Estimated by a model fitted to DFT

When the complex formed by O-site S and Hf-site B in monoclinic HfO<sub>2</sub> is calculated with ML-HSE06, the E<sub>bind</sub> for neutral pair from neutral constituents (energy cost of separating the pair) is 3.03 eV. When Al on N's site next to Li on Al's site in wurtzite AlN in P63mc is calculated with ML-estimated HSE06, the E<sub>bind</sub> for Al<sub>N</sub><sup>••••</sup> + Li<sub>Al</sub>′′ → (Al<sub>N</sub>–Li<sub>Al</sub>)<sup>••</sup> (energy cost of separating the pair) is 5.63 eV. When the complex formed by the Mn interstitial and Zr-site Y in HfZrO<sub>4</sub> (hafnium zirconium oxide) in Pc (an ordered alloy) is calculated with surrogate HSE06, the E<sub>bind</sub> for Y<sub>Zr</sub>′ + Mn<sub>i</sub><sup>•••</sup> → (Y<sub>Zr</sub>–Mn<sub>i</sub>)<sup>••</sup> (energy cost of separating the pair) is 0.73 eV. We ran surrogate r2SCAN on interstitial vanadium diffusion in monoclinic ZrO<sub>2</sub> in P2<sub>1</sub>/c (2+ charge state) and found that its migration barrier is 2.77 eV. When diffusion of the F<sub>S</sub>-V<sub>S</sub> complex in zinc-blende ZnS in F-43m (3+ charge state) is calculated with estimated r2SCAN, the migration barrier is 1.6 eV. We ran estimated HSE06 on the complex formed by Si-site Sn and Si-site B in hafnon (HfSiO<sub>4</sub>) and found that its E<sub>bind</sub> for B<sub>Si</sub><sup>•</sup> + Sn<sub>Si</sub><sup>•</sup> → (B<sub>Si</sub>–Sn<sub>Si</sub>)<sup>••</sup> (energy cost of separating the pair) is 0.42 eV. When the complex formed by B on a lattice site and Ag on a lattice site in diamond cubic Si is calculated with ML-predicted HSE06, the E<sub>bind</sub> for Ag<sub>Si</sub><sup>•</sup> + B<sub>Si</sub>′ + h⁺ → (Ag<sub>Si</sub>–B<sub>Si</sub>)<sup>•</sup> (energy cost of separating the pair) is 0.73 eV. When the complex formed by the Cr interstitial and a Si-site vacancy in 4H-SiC is calculated with ML-HSE06, the E<sub>bind</sub> for V<sub>Si</sub>′′ + Cr<sub>i</sub><sup>×</sup> → (V<sub>Si</sub>–Cr<sub>i</sub>)′′ (energy cost of separating the pair) is 4.86 eV. When Na on Si's site next to interstitial Li in alpha-quartz SiO2 in P3221 is calculated with ML-predicted HSE06 (remark: shallow levels aren't counted), the (-1/0) thermodynamic transition level above the valence band edge is 2.3 eV. When the complex formed by B-site Ta and B-site Si in BN in F-43m is calculated with surrogate HSE06, the E<sub>bind</sub> for Fermi level at the valence band maximum (energy cost of separating the pair) is -1.38 eV. We ran ML-estimated HSE06 on the complex formed by Ge-site Sb and Ge-site C in argutite (GeO<sub>2</sub>) and found that its E<sub>bind</sub> for neutral pair from neutral constituents (energy cost of separating the pair) is 0.49 eV. We ran ML-HSE06 on the complex formed by an O-site vacancy and Sn-site Re in alpha-SnO in P4/nmm and found that its E<sub>bind</sub> for Re<sub>Sn</sub><sup>••</sup> + V<sub>O</sub><sup>×</sup> → (Re<sub>Sn</sub>–V<sub>O</sub>)<sup>••</sup> (energy cost of separating the pair) is 0.29 eV.